Surrogate-model predictions

According to ML-predicted hybrid DFT (HSE06), Sr on Ga's site next to interstitial Fe in zinc-blende GaAs [F-43m] has a binding energy of the complex for Fermi energy at mid-gap (energy cost of separating the pair) of 0.5 eV.